ML estimates for materials that may not exist (not simulated directly)

With ML-r2SCAN, we obtain for MgTiRhZn [#216] a DOS(E_F) of 0.7 per eV per atom.